Rough figures, taken from calculations and perturbed at random.

Checked the approximate r2SCAN meta-GGA segregation energy (from the interior of Si0.75Ge0.25) for the Si₀.₇₅Ge₀.₂₅/Si(001) interface containing H interstitials (areal density 1.69 × 10¹⁴ cm⁻²) (remark: the alloy is an ordered stand-in) and got about -0.04 eV.
If approximate HSE06 hybrid DFT is used for diffusion of interstitial Zn in SiGe (F4̄3m, ordered zinc-blende, q = +2), the resulting migration barrier (in all three dimensions) is 0.24 eV.
As for diffusion of interstitial Au in aluminum nitride (P6₃mc, wurtzite, q = +1), the migration barrier (within the (0 0 1) plane) with approximate HSE06 hybrid DFT comes out at about 1.6 eV.
Approximate HSE06 hybrid DFT | substitutional N on the As site at the Al₀.₂₅Ga₀.₇₅As/GaAs(001) interface (areal density 1.56 × 10¹⁴ cm⁻²) | energy relative to the main interface site (in place of As, in the interior of Al0.25Ga0.75As) | -0.01 eV
For a system consisting of vacancy-mediated Pd diffusion on the Ti sublattice in titanium nitride (Fm3̄m, rock-salt), the approximate r2SCAN meta-GGA top of the highest hop in which the guest moves is about 0.08 eV.
For the transition level above valence band (+1/-1) for Cl on Te's site next to a vacancy of Te in ZnTe (F-43m) (remark: the host may rearrange around Cl_Te–v_Te(+1); the host may rearrange around Cl_Te–v_Te(-1)), the approximate r2SCAN meta-GGA value is about 1.2 eV.
The approximate r2SCAN meta-GGA binding energy (positive if they attract) (La_Zr(0) + v_O(+2) → La_Zr–v_O(+2)) for La_Zr-V_O in m-zirconia is about 0.5 eV.
Note on a LaOCl/WSSe van der Waals heterostructure: electron barrier from the lower sheet into the upper with approximate r²SCAN+rVV10 with HSE06 band edges is 1.05 eV.
We report the approximate r2SCAN meta-GGA segregation energy (from the interior of Si) for the Si₀.₇₅Ge₀.₂₅/Si(110) interface containing Br interstitials (areal density 1.19 × 10¹⁴ cm⁻²) (remark: another sort of site lies lower; the alloy is an ordered stand-in) as -0.05 eV.
When Sn substituting for Ge or Si at the Si₀.₇₅Ge₀.₂₅/Si(001) heterointerface (areal density 1.69 × 10¹⁴ cm⁻²) (remark: the alloy is an ordered stand-in) is treated with approximate r2SCAN meta-GGA, the segregation energy (from the interior of Si0.75Ge0.25) is about 0.0 eV.
Within approximate r2SCAN meta-GGA, the segregation energy (from the interior of Si0.5Ge0.5) for the Si₀.₅Ge₀.₅/Si(110) interface containing Li interstitials (areal density 1.19 × 10¹⁴ cm⁻²) (remark: the alloy is an ordered stand-in) comes to about 0.02 eV.
Turning to Sn_Si-V_Si in α-quartz silica (P3₂21) (remark: Sn_Si–v_Si(-4) may not be converged; Sn_Si–v_Si can rearrange into a lower defect; v_Si(-4) may not be converged), the approximate PBE0 binding energy (positive if they attract) (Sn_Si(0) + v_Si(-4) → Sn_Si–v_Si(-4)) amounts to 2.09 eV.
For a Bi₂Te₂S/PdS₂ van der Waals heterostructure, the electron barrier from the lower sheet into the upper at the approximate r²SCAN+rVV10 with HSE06 band edges level of theory is about -0.87 eV.
